Predictions of a model fitted to DFT (not calculations)

- a-Al2O3 with a crystalline Al3ZrC4 overlayer: ML-r2SCAN (remark: a learned potential made the glass) unrelaxed work of separation 2.67 J/m²
- a-ZrO2 with a crystalline Hf3YC4 overlayer, with 4.5 interfacial O atoms per nm²: ML-r2SCAN (remark: a learned potential made the glass) unrelaxed work of separation 4.25 J/m²
- a-Al2O3 with a Rh overlayer: ML-r2SCAN (remark: a learned potential made the glass) unrelaxed work of separation 1.39 J/m²
- a-HfSiO4 with a crystalline Mo3NbC4 overlayer, with 2 interfacial O atoms per nm²: ML-r2SCAN (remark: a learned potential made the glass) unrelaxed work of separation 1.63 J/m²
- a-HfO2 with a PtTi overlayer: ML-r2SCAN (remark: a learned potential made the glass) unrelaxed work of separation 3.34 J/m²
- a-HfO2 with an AlY overlayer: ML-r2SCAN (remark: a learned potential made the glass) unrelaxed work of separation 3.04 J/m²
- crystalline MoW on amorphous HfO2: ML-r2SCAN (remark: a learned potential made the glass) unrelaxed work of separation 2.62 J/m²
- a-HfO2 with a Co3Ga overlayer, with 2 interfacial O atoms per nm²: ML-r2SCAN (remark: a learned potential made the glass) unrelaxed work of separation 2.03 J/m²
- Sr3Sn on amorphous ZrO2: ML-r2SCAN (remark: a learned potential made the glass) unrelaxed work of separation 2.87 J/m²
- a-HfO2 with a crystalline AlW overlayer: ML-r2SCAN (remark: a learned potential made the glass) unrelaxed work of separation 2.71 J/m²
- a-Al2O3 with a BaY overlayer: ML-r2SCAN (remark: a learned potential made the glass) unrelaxed work of separation 2.60 J/m²
- a-HfSiO4 with a largely disordered Y3Rh overlayer, with 2 interfacial O atoms per nm²: ML-r2SCAN (remark: a learned potential made the glass) unrelaxed work of separation 3.24 J/m²
- a-HfSiO4 with a Sn3Pt overlayer: ML-r2SCAN (remark: a learned potential made the glass) unrelaxed work of separation 0.24 J/m²
- a-ZrO2 with a crystalline Cr3Ir overlayer, with 7 interfacial O atoms per nm²: ML-r2SCAN (remark: a learned potential made the glass) unrelaxed work of separation 2.55 J/m²
- a-SiO2 with a Ba3Ni overlayer: ML-r2SCAN (remark: a learned potential made the glass) unrelaxed work of separation 2.54 J/m²
- Cd3Sc on amorphous HfO2: ML-r2SCAN (remark: a learned potential made the glass) unrelaxed work of separation 2.15 J/m²
- Zr3Tl on amorphous HfO2: ML-r2SCAN (remark: a learned potential made the glass) unrelaxed work of separation 2.65 J/m²
- Ba3Sr on amorphous SiO2: ML-r2SCAN (remark: a learned potential made the glass) unrelaxed work of separation 3.12 J/m²
- a-Al2O3 with a Ga3Re overlayer: ML-r2SCAN (remark: a learned potential made the glass) unrelaxed work of separation 0.76 J/m²
- PtW on amorphous SiO2: ML-r2SCAN (remark: a learned potential made the glass) unrelaxed work of separation 0.74 J/m²
- a-ZrO2 with a largely disordered AlY overlayer: ML-r2SCAN (remark: a learned potential made the glass) unrelaxed work of separation 3.86 J/m²
- a-HfO2 with a crystalline Nb3W overlayer, with 2 interfacial O atoms per nm²: ML-r2SCAN (remark: a learned potential made the glass) unrelaxed work of separation 3.21 J/m²
- crystalline HfTaN2 on amorphous HfSiO4 with 7 O/nm² between them: ML-r2SCAN (remark: a learned potential made the glass) unrelaxed work of separation 3.51 J/m²
- crystalline HfW on amorphous ZrO2: ML-r2SCAN (remark: a learned potential made the glass) unrelaxed work of separation 4.34 J/m²